Machine-learning estimates:

When the (101) facet of Mg<sub>2</sub>HfO<sub>4</sub> [Pnma] (from the bulk band edges) is calculated with ML-r2SCAN, the ionization energy is 6.2 eV.
We ran ML-r2SCAN+rVV10 on RhAu2 [C2/m] (remark: without LO-TO splitting) and found that its highest phonon wavenumber at q = 0 (without LO–TO splitting) is 209 1/cm.